Estimates for ideal, clean interfaces

formula  theory  remark  interface separation energy [J/m²]
zirconium monosilicide (001) (Cmcm)/NdPt<sub>2</sub>(100) (Fd-3m) interface  estimated r²SCAN+rVV10  -  3.1
LuIr<sub>2</sub>(111) (Fd-3m)/YNi<sub>2</sub>(111) (Fd-3m) interface  estimated r²SCAN+rVV10  -  5.1
CuAu(101) (P4/mmm)/silicon(110) (Fd-3m) interface  estimated r²SCAN+rVV10  this method failed a lab check: work of separation  2.5
Bi<sub>2</sub>Al<sub>4</sub>O<sub>9</sub>(100) (Pbam)/InGaAs<sub>2</sub>(100) (P-4m2) [zincblende (110)] interface  estimated r²SCAN+rVV10  -  0.8
F-43m GaAs(111)B on F-43m CdS(111)A  estimated r²SCAN+rVV10  -  1.6
indium(001) (I4/mmm)/Cu<sub>3</sub>VS<sub>4</sub>(110) (P-43m) interface  estimated r²SCAN+rVV10  this method failed a lab check: work of separation  0.9
magnesium(0001) (P6<sub>3</sub>/mmc)/Ca<sub>4</sub>P<sub>2</sub>O(001) (I4/mmm) interface  estimated r²SCAN+rVV10  this method failed a lab check: work of separation  0.7
vanadium phosphide (10-10) (P6<sub>3</sub>/mmc)/ScPtSb(100) (F-43m) interface  estimated r²SCAN+rVV10  this method failed a lab check: work of separation  2.1
BaNb<sub>4</sub>O<sub>6</sub>(100) (P4/mmm)/copper gallium oxide (01-12) (R-3m) interface  estimated r²SCAN+rVV10  this method failed a lab check: work of separation  2
Cmcm Zr3AlN(001) on P-4m2 AlInP2(112) [zincblende (110)]  estimated r²SCAN+rVV10  this method failed a lab check: work of separation  2.1
diyttrium carbide (0001) (R-3m)/Ag<sub>2</sub>GeS<sub>3</sub>(100) (Cmc2<sub>1</sub>) interface  estimated r²SCAN+rVV10  this method failed a lab check: work of separation  2.5
C2/m MnPS3(001) on Pnma TcP3(100)  estimated r²SCAN+rVV10  -  0.3
yttrium disilicide (10-11) (P6/mmm)/thorium monophosphide (100) (Fm-3m) interface  estimated r²SCAN+rVV10  -  1.2
niobium nitride (10-11) (P-6m2)/Co<sub>2</sub>MnGa(110) (Fm-3m) interface  estimated r²SCAN+rVV10  -  3.9
NdCd(111) (Pm-3m)/LuRh<sub>2</sub>(111) (Fd-3m) interface  estimated r²SCAN+rVV10  -  4
gold(111) (Fm-3m)/barium chloride (001) (Pnma) interface  estimated r²SCAN+rVV10  this method failed a lab check: work of separation  0.5
copper vanadium selenide (110) (P-43m)/lanthanum tantalate (100) (P2<sub>1</sub>/c) interface  estimated r²SCAN+rVV10  -  0.8
Pnma CaH2(100) on Pmn21 Ag3PS4(100)  estimated r²SCAN+rVV10  -  1
Pd<sub>13</sub>Te<sub>3</sub>(111) (Fd-3m)/ditantalum nitride (0001) (P-31m) interface  estimated r²SCAN+rVV10  -  4.5
palladium monosilicide (111) (Pnma)/gallium(111) (Cmce) interface  estimated r²SCAN+rVV10  -  2.1
Sr<sub>3</sub>SnO(100) (Pm-3m)/copper tantalum telluride (100) (P-43m) interface  estimated r²SCAN+rVV10  this method failed a lab check: work of separation  1.2
lithium(100) (Im-3m)/barium oxide (100) (Fm-3m) interface  estimated r²SCAN+rVV10  this method failed a lab check: work of separation  0.9
Fm-3m Ca(110) on R-3m KNdTe2(10-14)  estimated r²SCAN+rVV10  this method failed a lab check: work of separation  0.7
titanium nitride (100) (Fm-3m)/ruthenium diphosphide (010) (Pnnm) interface  estimated r²SCAN+rVV10  this method failed a lab check: work of separation  1.6
ThGe(100) (Fm-3m)/ruthenium dioxide (110) (P4<sub>2</sub>/mnm) interface  estimated r²SCAN+rVV10  -  3.4
Fm-3m Pt(100) on Fm-3m Ir2P(111)  estimated r²SCAN+rVV10  -  4.1
Pnma PtSi(011) on P63/mmc Cd(10-10)  estimated r²SCAN+rVV10  -  1.8
titanium(0001) (P6<sub>3</sub>/mmc)/neodymium monoselenide (100) (Fm-3m) interface  estimated r²SCAN+rVV10  -  2.1
titanium aluminide (110) (P4/mmm)/AlInP<sub>2</sub>(112) (P-4m2) [zincblende (110)] interface  estimated r²SCAN+rVV10  this method failed a lab check: work of separation  1.9
I4/mcm Hf2Si(101) on Pnma MoGe2(001)  estimated r²SCAN+rVV10  -  3.6
zirconium trialuminide (001) (I4/mmm)/lithium iodide (100) (Fm-3m) interface  estimated r²SCAN+rVV10  this method failed a lab check: work of separation  0.3
RuAl<sub>2</sub>(111) (Fddd)/Cu<sub>2</sub>CdSiSe<sub>4</sub>(010) (Pmn2<sub>1</sub>) interface  estimated r²SCAN+rVV10  -  1.1